Surrogate-model predictions

When I4/m Nb5Te4(110) on Fm-3m Al(100) is calculated with ML-r2SCAN+rVV10, the work of separation is 1 J/m².
We ran ML-r2SCAN+rVV10 on rhombohedral TlErS$_2$(0001) deposited on rock-salt LiF(100) and found that its work of separation is 0.17 J/m².